ML estimates for materials that may not exist (not calculations):

| formula | symmetry | case | functional | remark | result |
|---|---|---|---|---|---|
| CeCsNaS₃ | Cmcm, No. 63 | - | ML-r2SCAN+rVV10 | - | formation energy -1.81 eV/atom |
| Ta₂N(0001) [P3̄1m] on a Mg₂Sn(111) [Fm3̄m] substrate | - | - | ML-r2SCAN+rVV10 | this method failed a lab check | work of separation 2.28 J/m² |
| Tutton salt Rb₂Co(SeO₄)₂·6H₂O | - | - | ML-r²SCAN | - | shear modulus 9.5 GPa |
| AlP(001)/ZrIr₂ interface | - | - | ML-r2SCAN with HSE06 band edges | this method failed a lab check | electron barrier 0.53 eV |
| KO₆VW | Pma2, No. 28 | - | ML-r²SCAN | - | electronic permittivity by r2SCAN 4.43 |
| Bi₂Pt₃Si₄ | P3̄m1, No. 164 | (011̄1) surface | ML-r²SCAN | - | surface energy 0.66 J/m2 |
| MgSe₃Zn₂ | Cc, No. 9 | (010) surface | an ML model of the study of adsorption in HSE06+D4 (starting from r2SCAN+rVV10's structures) | - | adsorption energy of S by HSE06+D4 0.58 eV |
| CdHf3N4 | R-3m | - | ML-r²SCAN | - | shear modulus 97 GPa |
| CuLaO₂PY | P6₃mc, No. 186 | interstitial Li (Liᵢ) | an ML model of the study of a defect (r2SCAN, against HSE06's band edges) | further charges may be stable | defect's formation energy in mid-gap, under the growth that favours it 1.97 eV |
| NiGe(011) (MnP type) covered by Ti(0001) | - | - | ML-r2SCAN+rVV10 | this method failed a lab check | work of separation 3.79 J/m² |
| bismuth pyrotitanate (Bi₂Ti₂O₇) | P3₂, No. 145 | (101̄0) surface | ML-r²SCAN | - | ionization potential 6.36 eV |
| N₄NiWZr | P1, No. 1 | - | ML-r²SCAN | - | estimated band gap 0.71 eV |